Neural-network predictions for possibly hypothetical materials (not first-principles results)

compound, space group, case, theory, remark, result
SrNiO2, P4/mmm, -, ML-PBEsol+U, without LO-TO splitting, highest zone-center phonon frequency 495 cm-1
(C4H8Ge10)Br2·2H2O, "P-1, triclinic", -, ML-HSE, -, predicted band gap 2.62 eV
V2PS10, "P21212, orthorhombic", -, ML-r2SCAN+D4, -, bulk modulus 15.6 GPa
Cr(110)/LaScO3(010) interface, -, -, ML-r2SCAN+rVV10 with HSE06 band edges, -, electron barrier 2.22 eV
a-S0.69Ge0.16Te0.15, -, -, an ML model of a learned potential, -, density 2.95 g/cm³
MnPt, P63/mmc, -, ML-GGA-PBEsol, -, phonon-limited resistivity at 300 K 17.9 μΩ cm
a-Y0.64Ga0.18Zn0.09Hf0.09O1.5, -, -, ML-r2SCAN+rVV10, a learned potential made the glass, Young's modulus 114 GPa
Sr3Pt2Si2 (strontium platinum silicide), "Immm, orthorhombic", -, ML-GGA-PBEsol, -, predicted band gap 0.00 eV
Fddd TiGe2(010) on P-3m1 SrZn2As2(0001), -, -, ML-r2SCAN+rVV10 with HSE06 band edges, this method failed a lab check, electron barrier 0.69 eV
Y3ONS2, "C2/m, monoclinic", -, ML-r²SCAN, without LO-TO splitting, highest zone-center phonon frequency 626 cm-1
YLuO3/PbSnO3 on BaHf0.75Ge0.25O3(001), -, -, an ML model of a dielectric-dependent hybrid + SOC, this method failed a lab check, hole barrier from the first layer into the second -0.09 eV
potassium hexafluorouranate(IV) (K2UF6), "P-3, trigonal", -, ML-r2SCAN+U, without LO-TO splitting, highest zone-center phonon frequency 474 cm-1
aluminum telluride (Al2Te3), "Pnma, orthorhombic", Be_Al center, ML-HSE, further charges may be stable, transition level above valence band (+1/0) 0.14 eV
VScGe2, P63/mmc, -, ML-r²SCAN, -, bulk modulus 101 GPa
Tl3Sc2PuS6, C2/m, -, ML-HSE, -, predicted band gap 2.05 eV
NiGe2Te4PbN, "P1, triclinic", -, ML-r²SCAN, -, predicted band gap 0.00 eV